Values estimated by a neural network for possibly hypothetical materials:

With ML-r2SCAN, we obtain for Co1 La1 P2 Pd1 [#129] an interband ε2 (0.75 eV) of 31.7. With ML-r2SCAN with spin–orbit coupling, we obtain for Br1 Cl1 H2 Na4 O2 [#8] a conduction spin splitting of 0.0 meV. With ML-r2SCAN, we obtain for Fe8 Mo3 Ti1 [#156] a unscreened plasma energy of free electrons of 2.54 eV. With ML-r2SCAN with spin–orbit coupling, we obtain for Ag2 Ba2 Se3 [#12] a valence spin splitting of 0.00 meV. With ML-PBEsol, we obtain for La1 Sn5 [#123] a states at Fermi level of 0.596 per eV per atom. With ML-r2SCAN, we obtain for Ni4 P2 Sb2 Zr3 [#121] a largest clamped film e31f of 0.143 C/m². With ML-r2SCAN, we obtain for Al3 Pt1 Si2 Zr3 [#189] a mean interband ε2 from 800 to 2500 nm of 32.3. With ML-r2SCAN, we obtain for Cd(OH)2 [P212121] a largest shear d of 10.7 pC/N.